A fitted model's guesses for real and hypothetical materials (not first-principles results).

According to ML-DFT (r2SCAN), Ti10ON10 in P4/mmm has an estimated energy gap of 0.00 eV.
At the ML-RPBE level, the (211) Ba₃Al₈Ni₄Pd surface in I4̄3m, cubic shows a ΔE_ads(COOH) at the RPBE level of -1.63 eV.
At the ML-DFT (r2SCAN) level, the (310) Ti₂PtBe₂ surface in P4/mbm, tetragonal shows a surface formation energy of 2.59 J m⁻².
At the ML-r2SCAN with HSE06 band edges level, V5Si3 on β-Ga2O3(100) (remark: this method failed a lab check) shows a Schottky barrier Φn of 0.26 eV.